Rough figures, taken from calculations and perturbed at random

[approximate hybrid DFT (HSE06)] ferroelectric orthorhombic HfO2, N–C complex (N_O–C_O): binding energy of the complex (neutral pair from neutral constituents, positive means attraction) = 3.71 eV
[approximate hybrid DFT (HSE06)] wurtzite AlN, Y–Li complex (Y_Al–Li_Al) (remark: the host may rearrange around Li_Al–Y_Al(+2); the host may rearrange around Li_Al–Y_Al(+1)): transition level ε(2+/1+) measured from the VBM = 0.32 eV
[approximate hybrid DFT (HSE06)] 4H-SiC (P63mc), F on C's site next to Ti on Si's site: binding energy of the complex (n-type limit, E_F = E_c, positive means attraction) = 2.22 eV
[approximate hybrid DFT (HSE06)] wurtzite GaN, H–Sn complex (H_i–Sn_Ga): binding energy of the complex ((Sn_Ga-H_i) (q = 0) formed from Sn_Ga (q = +1) + H_i (q = -1), positive means attraction) = 0.73 eV